About these data: all values are estimated by a machine-learned model of the named method and are neither calculated nor measured. Some random noise has been added.

The ML-estimated HSE06 prediction for the sequential binding energy (energy with which the preformed neutral cluster holds one further neutral interstitial) of the defect in germanium made by adding Ni at an interstitial site to a cluster of two Bi substituted next to a vacancy is about 1.6 eV.
When the nearest-neighbour pair of a substitutional Hf atom and the Cl interstitial in Si (remark: all defects neutral) is treated with ML-estimated HSE06, the defect-pair binding energy is 2.3 eV.
Turning to a single Zr interstitial held at a single As3V defect in Si (remark: all defects neutral), the ML-estimated HSE06 incremental interstitial binding energy amounts to 2.20 eV.
Method: ML-estimated HSE06; property: interstitial binding energy (relative to the existing neutral cluster and a distant neutral interstitial, positive if bound); structure: interstitial F attached to a complex of one vacancy and two Sn on adjoining lattice sites in silicon; value: 2.40 eV.
Question: For a vacancy decorated with two Zn and two As on adjacent substitutional sites in Ge (Fd-3m), what is the cluster binding energy (isolated neutral vacancy and dopants minus the neutral cluster) in ML-estimated HSE06? Answer: 5.3 eV.
Density functional theory with ML-estimated HSE06 puts the neutral-pair binding energy for the Sr_Ge substitutional defect and one Be atom in place of a host Ge atom on neighbouring sites in SiGe, ordered as zinc blende (the real alloy is random) at 1.0 eV.
The ML-estimated HSE06 value of the pair binding energy for a substitutional Sc atom paired with Ba on the Si sublattice at nearest-neighbour distance in silicon (remark: all defects neutral) is about 2.63 eV.
Result for Br at a site normally held by Si and a single Mo interstitial side by side in Si, ML-estimated HSE06 level, binding energy (energy released when two neutral defects form a neutral pair): 2.00 eV.
Estimated complex binding energy (sum of the two neutral formation energies minus that of the neutral pair) for a single Co interstitial with Se at a site normally held by Si as its nearest neighbour in SiGe, ordered as zinc blende (the real alloy is random) (ML-estimated HSE06): 0.8 eV.
For Sr on the Ge sublattice immediately neighbouring a single Sc atom replacing Si in SiGe, ordered as zinc blende (the real alloy is random), the association energy (energy released on pairing, with all species neutral) at the ML-estimated HSE06 level of theory is 2.8 eV.
Here the pair binding energy for the nearest-neighbour configuration of a single Y atom replacing Ge and a single Nb atom replacing Ge in SiGe, ordered as zinc blende (the real alloy is random) (remark: all defects neutral) is given by ML-estimated HSE06 as 2.1 eV.
We consider an interstitial Ti atom attached to the Mg3V complex in silicon, for which the ML-estimated HSE06 incremental binding energy (separate cluster and interstitial minus the combined complex, all neutral) is 2.17 eV.
With exchange and correlation described by ML-estimated HSE06, the interstitial binding energy (relative to the existing neutral cluster and a distant neutral interstitial, positive if bound) for silicon containing Nb at an interstitial site attached to a complex of one vacancy and two As on adjoining lattice sites is about 2.63 eV.
At the ML-estimated HSE06 level, the pair binding strength (energy by which the neutral pair lies below its separate neutral constituents) for a pair of adjacent defects in Si (Fd-3m) comprising substitutional Fe and Zr substituting for Si is about 1.59 eV.
Here the neutral complex binding energy for the nearest-neighbour configuration of an interstitial Sc atom and Cr occupying one Ge site in SiGe is given by ML-estimated HSE06 as 2.2 eV.
For a system consisting of the AlV complex in Si after capturing Mo at an interstitial site, the ML-estimated HSE06 interstitial detachment energy (cost of moving the added interstitial far from the cluster, all species neutral) is 2.5 eV.
Turning to a pair of adjacent defects in germanium comprising the Au-on-Ge substitution and one Fe atom in place of a host Ge atom, the ML-estimated HSE06 binding energy (cost of moving the two defects far apart, all species neutral) amounts to about 0.0 eV.
Here the binding energy (energy released when two neutral defects form a neutral pair) for B at a site normally held by Ge next to the As_Si substitutional defect in SiGe is given by ML-estimated HSE06 as 0.9 eV.
